compound & theory & remark & interfacial work of separation [J/m^2] \\
\hline
I4/mcm Nb5Si3(110) on Pnma Sb2Se3(100) & ML-r2SCAN+rVV10 & this method failed a lab check & 2.68 \\